# Properties predicted by machine learning

## C<sub>6</sub>H<sub>6</sub>LaClO<sub>8</sub>S (space group No. 9)
ML-r²SCAN+rVV10 shifted to the HSE06 gap results
direct absorption onset at α = 1 μm⁻¹: 4.69 eV